Properties predicted by machine learning for known or invented materials:

ML-r²SCAN run on Th4SiSe8 (space group C2/c), (001)-oriented surface finished: specific surface energy = 0.40 J/m^2